Formula, Symmetry, Case, Method, Remark, Result
Ni(111) bonded to NiGe(210) (MnP type), -, -, ML-r²SCAN+rVV10, this method failed a lab check, interfacial cleavage energy 3.05 J/m^2
PbTi0.75Hf0.25O3/Sr0.5Ba0.5TiO3 interface grown on KTa0.5Nb0.5O3(001), -, -, an ML model of a dielectric-dependent hybrid+SOC, this method failed a lab check, band offset VBM(PbHf0.25Ti0.75O3) − VBM(Ba0.5Sr0.5TiO3) 0.68 eV
a-Al4Sb8Te34Se54 (at.%), -, -, ML-HSE06, a learned potential made the glass, predicted electronic gap not counting tail states 1.41 eV
orthorhombic Ca1 Ir1 Mg1, Pnma, (001) face, ML-r2SCAN, -, r2SCAN-calculated adsorption energy E_ads for COOH -2.38 eV
P6/mmm TaB2(10-11) on Pnma MoO3(100), -, -, ML-r²SCAN+rVV10, this method failed a lab check, work of separation (WoS) 1.17 J/m^2
tetragonal CsBH32C34Se4, I-42m, -, ML-r²SCAN+rVV10, without LO-TO splitting, highest phonon wavenumber at q = 0 (without LO–TO splitting) 3286 cm-1
hexagonal Ag2 Ge1 Pd6, P-62m, (20-21) face, ML-r2SCAN, -, E_vac − EF 4.78 eV
monoclinic ordered MnAl0.5In0.5, Pm, -, ML-r2SCAN, -, predicted electronic band gap 0.00 eV
amorphous S89Ti11 oxynitride with 12% N, -, -, ML-r2SCAN, a learned potential made the glass, formation energy E_f -1.89 eV/atom
Al(001) bonded to BaO(110) (rock salt type), -, -, ML-r²SCAN+rVV10, this method failed a lab check, interfacial cleavage energy 1.51 J/m^2
rhombohedral Am1 S1 Sc2, R3m, -, ML-r2SCAN, -, shear modulus μ 35.0 GPa
hexagonal C3 Ga1 Y1, P6/mmm, -, ML-PBEsol+SOC, -, intrinsic resistivity at 300 K 20.3 μΩ-cm
monoclinic Cu4 Ga2 La1 Y2, C2/m, -, ML-r2SCAN, -, ΔHf -0.39 eV/atom
Mn2Cr(SiO3)3, C2/c, (010) surface, an ML model of the study of adsorption in HSE06 (starting from r²SCAN's structures), -, HSE06 adsorption energy of OH -0.34 eV
In0.75Ga0.25As0.4375P0.5625/Ge on In0.5Al0.5As(001), -, -, ML-HSE06+SOC, this method failed a lab check, band offset VBM(In0.75Ga0.25As0.4375P0.5625) − VBM(Ge) -0.81 eV
rhombohedral As1 Ce1 Se1 Sn1, R3m, -, ML-HSE06, -, predicted electronic band gap 0.77 eV
monoclinic Ag1 Ba1 Lu1 S2 Te1, Cc, -, ML-r²SCAN+rVV10, -, me* 0.66 m0
monoclinic C8H8Br2ScN2S2, C2/c, "(10-1) face, from the bulk band edges", ML-HSE06, -, E_vac − E_VBM 6.55 eV
orthorhombic Au5 Ba6 Sn1, Immm, (010) face, ML-r2SCAN, -, E_vac − EF 2.45 eV
AlB2(0001) [P6/mmm] on a CaMoO4(101) [I4_1/a] substrate, -, -, ML-r²SCAN+rVV10 with HSE06 band edges, this method failed a lab check, barrier height ΦBn 0.66 eV
monoclinic Ba1 K1 La1 O9 Re1 Ti2, Cm, -, ML-r²SCAN+U, -, predicted electronic band gap 0.58 eV
SrZr0.25Ti0.75O3/KTa0.75Sb0.25O3 on KNbO3(001), -, -, an ML model of a dielectric-dependent hybrid+SOC, this method failed a lab check, band offset CBM(KTa0.75Sb0.25O3) − CBM(SrZr0.25Ti0.75O3) 0.03 eV
KTlBa2I6, R3, -, ML-r²SCAN+rVV10, -, me* 1.07 m0
orthorhombic Al5 La1 Pt3, Pnma, -, ML-r2SCAN, -, shear modulus μ 50 GPa
double-layer VCl2, -, -, ML-r²SCAN+rVV10, this method failed a lab check, reversible work of separation per unit interface area 0.203 J/m^2
"La2O2S(0001) [P-3m1]/C(110) [Fd-3m] interface, fit 2", -, -, ML-r²SCAN+rVV10, this method failed a lab check, work of separation (WoS) 1.35 J/m^2
a-Fe28Ge12As36Se24 (at.%), -, -, ML-r2SCAN, a learned potential made the glass, dielectric constant κ (static) 16.9
orthorhombic Br1 Cu1 Hg1 Se1, Pmma, vacancy on the Cu sublattice (V_Cu), ML-DD-RSH-CAM, further charges may be stable, transition level ε(−1/0) measured from the VBM 0.50 eV
MgBe12C5N2, R-3m, Li on Be's site, "an ML model of the study of a defect (r²SCAN+rVV10, against HSE06's band edges)", further charges may be stable, "energy of formation of the defect with the Fermi energy at the gap centre, in the growth limit that favours it -0.06 eV"
BiVO3, R3c, -, ML-HSE06, -, ε∞ 6.61
sinoite (Si2ON2), -, H substitutional on O (H_O), ML-r²SCAN with HSE06 band edges, further charges may be stable, transition level ε(−1/0) measured from the VBM 3.89 eV
AuV/a-Al2O3 interface, -, -, ML-r2SCAN, a learned potential made the glass, work of adhesion Wad for rigid separation 1.10 J/m^2